Surrogate-model predictions for known or invented materials

ML-DFT-r2SCAN gives MgSb [Pbca] (at 300 K) a median speed of heat-carrying phonons of 1.95 km/s.
ML-DFT-r2SCAN gives Al4As2S9 [Pbam] (at 300 K) a median speed of heat-carrying phonons of 2.74 km/s.
ML-r2SCAN+rVV10 gives CaY2Se4 [C2/m, monoclinic] (evaluated at temperature T = 300 K) a median speed of heat-carrying phonons of 2.14 km/s.
ML-DFT-r2SCAN predicts that GaCd2AgTe4 [I-42m, tetragonal] (evaluated at temperature T = 300 K) has a median speed of heat-carrying phonons of 1.55 km/s.
ML-DFT-r2SCAN predicts that Na3CuP2S2 [P-4m2, tetragonal] (evaluated at temperature T = 300 K) has a median speed of heat-carrying phonons of 2.49 km/s.
ML-DFT-r2SCAN predicts that BaAl(BO3)F2 (BABF) [P-62c, hexagonal] (evaluated at temperature T = 300 K) has a median speed of heat-carrying phonons of 2.67 km/s.
ML-r2SCAN+U predicts that FeZrO3 [C2/c] (at 300 K) has a median speed of heat-carrying phonons of 3.19 km/s.
ML-r2SCAN+rVV10 predicts that Al2SrS3Se [P1, triclinic] (evaluated at temperature T = 300 K) has a median speed of heat-carrying phonons of 2.21 km/s.
ML-r2SCAN+rVV10 gives AgCd2LiNa2S4 [P3m1, trigonal] (evaluated at temperature T = 300 K) a median speed of heat-carrying phonons of 1.75 km/s.
ML-r2SCAN+U predicts that TiCrSbO6 [P-31c, trigonal] (evaluated at temperature T = 300 K) has a median speed of heat-carrying phonons of 4.07 km/s.
ML-r2SCAN+rVV10 predicts that CdSrBa7As3P3 [Cmc2_1, orthorhombic] (evaluated at temperature T = 300 K) has a median speed of heat-carrying phonons of 1.69 km/s.
ML-DFT-r2SCAN predicts that Ru2SrCd3O9 [P-3m1, trigonal] (evaluated at temperature T = 300 K) has a median speed of heat-carrying phonons of 2.51 km/s.
ML-r2SCAN+U gives AuBaSF [Cmme, orthorhombic] (evaluated at temperature T = 300 K) a median speed of heat-carrying phonons of 1.51 km/s.
ML-r2SCAN+rVV10 predicts that Mn2TeS [R3m, rhombohedral] (evaluated at temperature T = 300 K) has a median speed of heat-carrying phonons of 1.74 km/s.
ML-r2SCAN+U gives Ni6Al6SrO19 [P-3, trigonal] (evaluated at temperature T = 300 K) a median speed of heat-carrying phonons of 4.28 km/s.
ML-DFT-r2SCAN gives Bi2Rh2TiHf [Pm, monoclinic] (evaluated at temperature T = 300 K) a median speed of heat-carrying phonons of 2.06 km/s.